crystal & space group & case & theory & remark & result \\
\hline
RbW(BO$_{3}$)$_{2}$ & R$\bar{3}$ & - & ML-r2SCAN & - & predicted E$_{gap}$ 0.6 eV \\
β-Al$_{1.25}$Ga$_{0.75}$O$_{3}$/β-Al$_{0.75}$In$_{0.25}$GaO$_{3}$ heterojunction grown on β-Al$_{1.25}$In$_{0.25}$Ga$_{0.5}$O$_{3}$(001) & - & - & an ML model of a dielectric-dependent hybrid + spin-orbit coupling & this method failed a lab check & VBM of β-Al$_{1.25}$Ga$_{0.75}$O$_{3}$ relative to β-Al$_{0.75}$In$_{0.25}$GaO$_{3}$ -0.2 eV \\
LiNiCu$_{3}$ & Pm & - & ML-r2SCAN & - & unscreened plasma frequency 5.7 eV \\
IrTi on amorphous HfO2 with 2 O/nm² between them & - & - & ML-r2SCAN & a learned potential made the glass; this method failed a lab check & effective work function 4.1 eV \\
SrO-terminated cubic perovskite-structured SrTiO$_{3}$(001)–V(110) interface & - & - & ML-r2SCAN+rVV10 with HSE06 band edges & - & φ$_{Bn}$ 0.0 eV \\
Ba2CdFe2O6 & I4/mmm & - & ML-r2SCAN+U & - & hole effective mass m$_{p}$* 1.0 mₑ \\
scheelite-structured CaWO$_{4}$(001)–Sn(100) interface & - & - & ML-r2SCAN+rVV10 & this method failed a lab check & work of separation W$_{sep}$ 0.3 J m-2 \\
BaMgSn(001) surface & Pnma & from the bulk band edges & ML-r2SCAN & - & IP 2.0 eV \\